Output of a DFT surrogate for known or invented materials (not first-principles results)

## SbTaNi<sub>2</sub>Al<sub>2</sub> [Cmc2<sub>1</sub>]
ML-r2SCAN meta-GGA results
shear elastic modulus: 80 GPa

## ZrO<sub>2</sub> with a crystalline AgTi metal gate
ML-r2SCAN meta-GGA results
remark: a learned potential made the glass; this method failed a lab check
gate electrode EWF: 3.68 eV

## monolayer ZrNCl on In(101)
ML-r2SCAN+rVV10 results
unrelaxed work of adhesion: 0.32 J/m²

## CoGeTeO6 [P-421m], at 300 K
ML-r2SCAN+U results
phonon thermal conductivity of the isotopically pure crystal: 16.4 W/(m K)

## Sb(0001) on Ta2Si(112) (CuAl2 structure)
ML-r2SCAN+rVV10 results
remark: this method failed a lab check
work of separation: 1.77 J/m²

## NaTaO<sub>3</sub>(120) (orthorhombic perovskite type)–Mo(110) interface
ML-r2SCAN+rVV10 results
remark: this method failed a lab check
work of separation: 1.61 J/m²

## Sc<sub>4</sub>CsAs<sub>2</sub>Te<sub>3</sub> [P-6m2]
ML-r2SCAN+rVV10 results
shear elastic modulus: 30.6 GPa

## NaTa<sub>x</sub>Nb<sub>1−x</sub>O<sub>3</sub> (x = 0.25)/K<sub>0.5</sub>Na<sub>0.5</sub>Ta<sub>0.75</sub>Nb<sub>0.25</sub>O<sub>3</sub> heterojunction on a (001) SrZrO<sub>3</sub> substrate
an ML model of a dielectric-dependent hybrid + SOC results
remark: this method failed a lab check
barrier height for electrons going from the first layer to the second layer: 0.19 eV

## SnO<sub>2</sub>(110) (rutile type)–CoAl(110) interface
ML-r2SCAN+rVV10 with HSE06 band edges results
electron injection barrier: -0.31 eV

## CdGe15F32 [P1]
ML-r2SCAN meta-GGA results
hole effective mass: 9.0 m0

## Ta<sub>4</sub>NaGe<sub>2</sub>C<sub>4</sub> [Pc]
ML-PBEsol + SOC results
intrinsic resistivity at 300 K: 35.9 μΩ-cm

## BaSr<sub>3</sub>Al<sub>8</sub>Se<sub>16</sub> (barium strontium aluminum selenide) [I4<sub>1</sub>/a], Al-on-Sr antisite defect (AlSr)
ML-r2SCAN+rVV10 with HSE06 band edges results
remark: further charges may be stable
transition level ε(+/0) measured from the VBM: 1.63 eV

## amorphous Ba37W32In31 oxide
ML-r2SCAN+rVV10 results
remark: a learned potential made the glass
material density: 6.12 g/cm^3

## LaBiRuO5 [P2/m], Bi on La's site
ML-HSE06 hybrid DFT results
remark: further charges may be stable
transition level ε(0/−) measured from the VBM: 1.56 eV

## Sn<sub>2</sub>Rb<sub>2</sub>Ge<sub>3</sub>Sb<sub>4</sub>Te<sub>9</sub> (01-1) [P-1]
ML-r2SCAN meta-GGA results
ionization potential: 4.41 eV

## a-Ge<sub>9</sub>Se<sub>82</sub>S<sub>9</sub>
an ML model of a learned potential results
mass density ρ<sub>m</sub>: 3.85 g/cm^3

## Cs<sub>3</sub>GeO<sub>8</sub> [I-42m], at 300 kelvin
ML-r2SCAN meta-GGA results
phonon thermal conductivity of the isotopically pure crystal: 0.71 W/(m K)

## ThSr<sub>4</sub>O<sub>4</sub>N [I4/mmm]
ML-r2SCAN+rVV10 results
ΔE<sub>f</sub>: -2.73 eV per atom

## In3W2Se7 [P-6], (12-31) surface
ML-r2SCAN meta-GGA results
surface energy σ: 0.33 J/m²

## As<sub>2</sub>Te<sub>3</sub>(201)/Sr<sub>2</sub>SnS<sub>4</sub>(010) heterostructure
ML-r2SCAN+rVV10 with HSE06 band edges results
barrier height for holes going from the film to the substrate: 0.73 eV

## YRhGaSn<sub>2</sub> intermetallic [Imm2]
ML-r2SCAN meta-GGA results
plasma frequency ω<sub>p</sub>: 3.94 eV

## La<sub>4</sub>InGaN<sub>6</sub> (lanthanum indium gallium nitride) [C2/c]
ML-r2SCAN meta-GGA results
electron effective mass: 1.03 m0

## NbRuTe<sub>4</sub> homobilayer
ML-r2SCAN+rVV10 results
remark: this method failed a lab check
work of separation: 0.372 J/m²

## VAuGa intermetallic [P-6m2]
ML-r2SCAN, from the Fermi surface results
mean plasma frequency: 2.38 eV